Output of a DFT surrogate for known or invented materials:

* RuW on amorphous SiO2: ML-r2SCAN (remark: a learned potential made the glass; this method failed a lab check) effective work function 4.19 eV
* ordered Na1.5Li0.5HfS3 (C2/m, #12), Zr_Hf defect: an ML model of the study of a defect (r²SCAN, against HSE06's band edges, with one trapped carrier's self-interaction removed) (remark: further charges may be stable) defect's formation energy in mid-gap, under the growth that favours it -0.03 eV
* ordered CuIn1.5Ga4.5 (C2/m, #12): ML-r2SCAN plasma frequency 6.10 eV
* Cu4Zn3Si2 (R-3m): ML-r2SCAN phonon-limited resistivity at 300 K 9.5 μΩ cm
* Sc6AlV15Ga2Se12O27 (C2/m, #12): ML-r²SCAN+U electronic permittivity 7.03
* CaPb3 on a H-terminated diamond(001) substrate: ML-r²SCAN with HSE06 band edges (remark: this method failed a lab check) electron barrier 4.50 eV
* La3AlRu (111) (Pm-3m, #221): ML-r2SCAN surface energy 0.79 J/m2
* RbNaPbTiO4 (10-17) (R3, #146): ML-r2SCAN surface energy 0.47 J/m2